| formula | space group | case | method | VBM depth below vacuum [eV] |
|---|---|---|---|---|
| InI | No. 138 | (001)-oriented surface | ML-DFT-r2SCAN | 4.94 |
| KGeIO<sub>6</sub> | No. 149 | (0001)-oriented surface | ML-r2SCAN+rVV10 | 5.42 |
| NbSiO3P | Ima2 | (100) surface | ML-DFT-r2SCAN | 5.70 |
| Sr<sub>2</sub>ScSbO<sub>6</sub> | No. 225 | (311)-oriented surface | ML-DFT-r2SCAN | 4.90 |
| Ca<sub>2</sub>ThMoO<sub>4</sub>(PO<sub>4</sub>)<sub>2</sub> | No. 141 | (100)-oriented surface | ML-DFT-r2SCAN | 7.35 |
| Sr<sub>2</sub>Al<sub>2</sub>PoO<sub>7</sub> | No. 82 | (100)-oriented surface | ML-DFT-r2SCAN | 5.82 |
| CuZnV2O7 | P-1 | (100) surface | ML-r2SCAN+U+rVV10 | 7.63 |
| Eu<sub>2</sub>FeBiO<sub>6</sub> | No. 11 | (101)-oriented surface | ML-DFT-r2SCAN | 4.66 |
| CaLaAlGeO6 | P4/nmm | (111) surface | ML-DFT-r2SCAN | 6.17 |
| olivine-type Ca<sub>2</sub>SiS<sub>4</sub> | - | (121)-oriented surface | ML-DFT-r2SCAN | 5.56 |
| Bi<sub>2</sub>O<sub>3</sub> | No. 164 | (01-11)-oriented surface | ML-DFT-r2SCAN | 4.81 |
| YGaMoO<sub>6</sub> | No. 7 | (010)-oriented surface | ML-DFT-r2SCAN | 7.28 |
| ZnGeAs<sub>2</sub> | No. 122 | (211)-oriented surface | ML-r2SCAN+rVV10 | 5.07 |
| Sr<sub>2</sub>YAs<sub>3</sub> | No. 12 | (131)-oriented surface | ML-DFT-r2SCAN | 3.62 |
| Zn3Sb2As4 | P21 | (22-3) surface | ML-DFT-r2SCAN | 4.87 |
| HgZn<sub>3</sub>Ta<sub>4</sub>O<sub>14</sub> | No. 166 | (11-20)-oriented surface | ML-DFT-r2SCAN | 6.63 |
| Tl2SiBr4 | P21/m | (10-1) surface | ML-DFT-r2SCAN | 5.64 |
| Na2UTeO7 | Ama2 | (010) surface | ML-DFT-r2SCAN | 5.52 |
| ordered CdTe<sub>0.8</sub>S<sub>0.2</sub> | No. 156 | (11-20)-oriented surface | ML-r2SCAN+rVV10 | 5.63 |
| KSnN | No. 186 | (10-10)-oriented surface | ML-r2SCAN+rVV10 | 2.38 |
| C16H14O10 | P-1 | (113) surface | ML-r2SCAN+rVV10 | 6.05 |
| Na3Si3PO7 | P3m1 | (01-13) surface | ML-DFT-r2SCAN | 3.96 |
| NaGdTiO4 | Pbcm | (100) surface | ML-DFT-r2SCAN | 4.98 |
| LiCa<sub>2</sub>Y<sub>2</sub>AsSe<sub>4</sub> | No. 12 | (31-2)-oriented surface | ML-r2SCAN+rVV10 | 4.48 |
| CsGa<sub>3</sub>O<sub>5</sub> | No. 62 | (101)-oriented surface | ML-r2SCAN+rVV10 | 4.97 |
| ZnAl<sub>4</sub>O<sub>7</sub> | No. 15 | (100)-oriented surface | ML-DFT-r2SCAN | 7.31 |
| YEu3Nb12O36 | Cm | (010) surface | ML-DFT-r2SCAN | 6.85 |
| HgGeN2 | Pna21 | (011) surface | ML-DFT-r2SCAN | 5.51 |
| Zn<sub>4</sub>PS<sub>2</sub>I | No. 121 | (102)-oriented surface | ML-r2SCAN+D4 | 5.90 |
| Cs<sub>2</sub>AuSi | No. 121 | (110)-oriented surface | ML-r2SCAN+rVV10 | 1.95 |
| Y<sub>2</sub>PoSe<sub>2</sub> | No. 71 | (010)-oriented surface | ML-DFT-r2SCAN | 5.15 |
| LiNbF6 | Fm-3m | (210) surface | ML-DFT-r2SCAN | 10.27 |